# Predictions of a model fitted to DFT for real and hypothetical materials (not simulated directly)

[ML-r2SCANh] KGaSeO5 in C2/c: static relative permittivity = 9
[ML-r2SCAN+rVV10] non-crystalline Ga2O3-Al2O3-In2O3 (molar ratio 41:34:25) (remark: a learned potential made the glass): ρ = 5.0 g/cm^3
[ML-r2SCAN+rVV10] Gd3Ir2Te in Pmn21, (110) surface: E_vac − EF = 3.5 eV
[ML-r²SCAN] Cu2Ag7PdRhF18 in R-3: ΔEf = -1.5 eV per atom